## amorphous In0.53Si0.38Zn0.09O1.645
ML-r2SCAN with HSE06's shift results
remark: a learned potential made the glass; this method failed a lab check
estimated Tauc-plot optical bandgap: 3.19 eV

## Mn2Ni8Ga4MgSi (R-3m), (11-20) surface
ML-r²SCAN results
work function: 4.55 eV

## Ca3La21Cr24Sn16Ir8 (I4mm)
ML-r²SCAN results
plasma energy: 1.41 eV

## Ca3AlP3 (P-1)
ML-r2SCAN and r2SCAN+rVV10 results
ε(0): 15.5